## intermetallic La2Cu3In4Al (#115)
ML-DFT (r2SCAN) results
interband ε2 (0.5 eV): 52

## zirconium iron antimonide ZrFeSb (#216)
ML-DFT (r2SCAN) results
widest phonon gap: 6 cm-1

## Cs4 F18 Mo3 Pu1 Rb1 (#36)
ML-r2SCAN+rVV10 results
predicted least direct gap: 0.92 eV

## Cr1 Cu3 F12 (#229)
ML-DFT (r2SCAN) results
longitudinal sound speed: 5.65 km/s